Surrogate-model predictions for real and hypothetical materials.

Calculations on Ni5CuAl2 (I4/mmm) with ML-r2SCAN yield a degree of transport spin polarisation of 20 %.
Calculations on HfZrPdRu (P4mm) with ML-r2SCAN yield a degree of transport spin polarisation of 2 %.
With ML-r2SCAN, we obtain for Ni₂TiO₆ (P4₂/mnm) a degree of transport spin polarisation of 93 %.
With ML-r2SCAN+U, we obtain for Au₂CoFe₃(PAl₄)₆ (P1) a degree of transport spin polarisation of 8 %.
Calculations on Mn₃Zn₄NiPd₄ (P4/nmm) with ML-r2SCAN yield a degree of transport spin polarisation of 46 %.
Calculations on Cu₄Au₃Se₁₁ (I4mm) with ML-r2SCAN yield a degree of transport spin polarisation of 8 %.
With ML-r2SCAN, we obtain for Au₉Cr₂Cu (P4/mmm) a degree of transport spin polarisation of 9 %.
With ML-r2SCAN+U, we obtain for CoPtO₄ (P2₁/c) a degree of transport spin polarisation of -86 %.
Calculations on NaEuO₂ (R3̄m) with ML-r2SCAN yield a degree of transport spin polarisation of 100 %.
Calculations on BaLi₂Cu₃SbS₁₀ (R3m) with ML-r2SCAN+rVV10 yield a degree of transport spin polarisation of 2 %.
Calculations on AlNi₃Sn₁₂Pt₂ (P4/mcc) with ML-r2SCAN yield a degree of transport spin polarisation of 14 %.
Calculations on LaMn₂Ir₃ (P6/mmm) with ML-r2SCAN yield a degree of transport spin polarisation of 9 %.
With ML-r2SCAN, we obtain for Co₄Ni₈Si (C2/m) a degree of transport spin polarisation of 69 %.
Calculations on CoNiCu₃ (R3m) with ML-r2SCAN yield a degree of transport spin polarisation of 49 %.
Calculations on VFe₄Al (C2/m) with ML-r2SCAN yield a degree of transport spin polarisation of 44 %.
With ML-r2SCAN, we obtain for Zr₂V₉CrB₅ (Amm2) a degree of transport spin polarisation of -3 %.
Calculations on VRhPdCo (F4̄3m) with ML-r2SCAN yield a degree of transport spin polarisation of -14 %.
Calculations on MnPdSi (Pnma) with ML-r2SCAN yield a degree of transport spin polarisation of 47 %.
With ML-r2SCAN, we obtain for La₂Fe₃Zn₄ (Fmmm) a degree of transport spin polarisation of 40 %.
Calculations on VMnGa₅ (Cmmm) with ML-r2SCAN yield a degree of transport spin polarisation of 3 %.
Calculations on Eu2Pb (Pnma) with ML-r2SCAN yield a degree of transport spin polarisation of 94 %.
With ML-r2SCAN, we obtain for Y₂CuZn₅ (I4̄) a degree of transport spin polarisation of 7 %.
With ML-r2SCAN, we obtain for IrPd2Pt6 (C2/m) a degree of transport spin polarisation of 0 %.
With ML-r2SCAN, we obtain for Ni₉RhGe₂ (P4/mmm) a degree of transport spin polarisation of 42 %.